Calculated results with some random noise added

monoclinic HfO2 in P21/c, nearest-neighbour pair of the O interstitial and O at an interstitial site / approximate HSE06 / energy released by the reaction O_i(-2) + O_i(0) → O_i–O_i(-2) 0.28 eV
HfZrO4 in Pc, substitutional Ga on the Hf sublattice next to Si replacing a Hf atom, an ordered alloy / approximate HSE06 (remark: the host may rearrange around Ga_Hf–Si_Hf(+1)) / ε(+1/0) − E_V 0.6 eV
3C-SiC, V_C-V_Si complex / approximate HSE06 (remark: v_Si can rearrange into a lower defect) / binding energy for all-neutral constituents 4.26 eV
w-AlN, Sc in place of one Al atom paired with Si in place of one Al atom / approximate HSE06 / 0/-1 charge-state transition energy above the VBM 4.6 eV
monoclinic ZrO2, Ag_i in charge state +2, unpaired electrons: 1 / approximate r2SCAN / activation energy for migration (in all three dimensions) 2.52 eV
cubic GaSb, nearest-neighbour configuration of the Te_Sb substitutional defect and a single Ga vacancy / approximate HSE06 / transition level above valence band (-1/-2) -0.18 eV
α-quartz SiO2, C_O-K_i pair / approximate HSE06 (remark: C_O–K_i(+3) may not be converged; C_O–K_i(+2) may not be converged; the host may rearrange around C_O–K_i(+3)) / ε(+3/+2) above the valence band maximum 1.68 eV
α-Al2O3, C_Al-V_Al pair / approximate HSE06 (remark: C_Al–v_Al(-4) may not be converged; C_Al–v_Al(-5) may not be converged) / thermodynamic -4/-5 level above the valence band 6.66 eV